Surrogate-model predictions

ML-predicted DFT-HSE06 gives a complex of a hafnium substitutional on indium and the phosphorus self-interstitial in InP (indium phosphide) (remark: shallow levels aren't counted) a transition level ε(2+/+) measured from the VBM of 0.52 eV. ML-estimated DFT-HSE06 predicts that a complex of a chromium interstitial defect and a hydrogen interstitial defect in Si (silicon) (remark: shallow levels aren't counted) has a transition level ε(+/0) measured from the VBM of 0.24 eV. ML-estimated DFT-HSE06 predicts that a complex of an oxygen vacancy defect and a copper interstitial defect in monoclinic hafnium oxide (remark: shallow levels aren't counted) has a transition level ε(+/0) measured from the VBM of 4.88 eV. surrogate DFT-HSE06 gives a complex of a beryllium substitutional on indium and a sodium interstitial defect in c-indium oxide (remark: shallow levels aren't counted) a transition level ε(+/0) measured from the VBM of 0.77 eV.